These calculated values have been blurred a little, so none is exact

Crystal	System	Theory	Binding energy of the neutral pair [eV]
wurtzite AlN	Be_Al-Ca_Al complex	approximate HSE06	0.58